Estimated by a model fitted to DFT

Compound & System & Theory & Result \\
\hline
gallium(III) nitride & Al_Ga-Nb_Ga complex & ML-estimated HSE06 hybrid DFT & E_b for E_F at the VBM (energy cost of separating the pair) 0 eV \\
silicon & C_i-K_i complex & ML-estimated HSE06 hybrid DFT & E_b for C_i[0] + K_i[1+] -> (C_i–K_i)[1+] (energy cost of separating the pair) 0.73 eV \\